Crystal  Space group  Method  Estimated V(∂E_g^dir/∂V) [eV]
Cu2HgGeTe4  I-4  ML-r2SCAN+rVV10  -2.3
C5H4Cl2Li3N3  P21/m  ML-r2SCAN+rVV10  0.7
Sr2LiF8  P3221  ML-DFT (r2SCAN)  0.6
BaPb2AtF5  P4/nmm  ML-DFT (r2SCAN)  -0.5
BaTiV2O8  C2/m  ML-DFT (r2SCAN)  -1.0
SrIrPO6  P-31c  ML-DFT (r2SCAN)  -0.2
CuCrP4O12  C2  ML-r2SCAN+U  -0.5
K3Ca3AlP4  P63mc  ML-DFT (r2SCAN)  0.4
Gd3YS6  R-3  ML-r2SCAN+rVV10  0.6
YScGeO5  C2/c  ML-DFT (r2SCAN)  -3.5
CoSb2(P2O7)3  P21/c  ML-r2SCAN+U  -0.8
Rb8ZrMo6O24  C2/m  ML-DFT (r2SCAN)  0.0
CsNaFeP2O8  P4bm  ML-r2SCAN+U  -1.2
MgB10N8O12  I4/mcm  ML-DFT (r2SCAN)  0.1
ordered Ba0.75Sr0.25AgAs  P-3  ML-r2SCAN+rVV10  -3.0
KCuH3  P21/c  ML-r2SCAN+rVV10  0.0